compound & method & remark & result \\
\hline
junction between Hg0.25Zn0.75Se0.625Te0.375 and GaAs on a (110) InAs substrate & ML-HSE06+SOC & this method failed a lab check & valence band offset E_v(Hg0.25Zn0.75Se0.625Te0.375) − E_v(GaAs) -0.48 eV \\
junction between ZnCdS (43.75% Zn) and InP on a (001) Al0.5Ga0.5As substrate & ML-HSE06+SOC & this method failed a lab check & valence band offset E_v(Zn0.4375Cd0.5625S) − E_v(InP) -1.13 eV \\